1. film of Rh(001) on C54-type TiSi2(111): ML-r²SCAN+rVV10 (remark: this method failed a lab check) work of separation W_sep 5.00 J/m²
2. film of Ir(111) on Si-terminated Mo5Si3(110): ML-r²SCAN+rVV10 (remark: this method failed a lab check) work of separation W_sep 4.34 J/m²
3. AgMg(110) on K-ended KMgF3(001) (cubic perovskite structure): ML-r²SCAN+rVV10 (remark: this method failed a lab check) work of separation W_sep 0.32 J/m²
4. film of Pt3Sn(111) on LaInO3(100): ML-r²SCAN+rVV10 (remark: this method failed a lab check) work of separation W_sep 1.47 J/m²
5. film of Ru(0001) on NiGe(111): ML-r²SCAN+rVV10 (remark: this method failed a lab check) work of separation W_sep 3.73 J/m²
6. film of Pd(001) on Nb2C(01−11): ML-r²SCAN+rVV10 (remark: this method failed a lab check) work of separation W_sep 4.40 J/m²
7. film of Rh(111) on Pt2Si(100): ML-r²SCAN+rVV10 (remark: this method failed a lab check) work of separation W_sep 3.90 J/m²
8. film of Os(0001) on quartz-type GeO2(0001): ML-r²SCAN+rVV10 (remark: this method failed a lab check) work of separation W_sep 0.49 J/m²